A fitted model's guesses for known or invented materials (not calculations):

ML-r²SCAN gives Ti3CrPd12 (space group P4/mmm) a states at Fermi level with spin-orbit coupling of 0.409 per eV per atom.
ML-r²SCAN predicts that Sc2Ni6Pt2Rh (space group P2) has a states at Fermi level with spin-orbit coupling of 0.77 per eV per atom.